# Machine-learning estimates for real and hypothetical materials (not simulated directly)

We ran ML-r2SCAN with HSE06 band edges on Mg_Ga in Ga2SiSe in #122 (remark: further charges may be stable) and found that its (0/-) CTL above the VBM is 0.54 eV.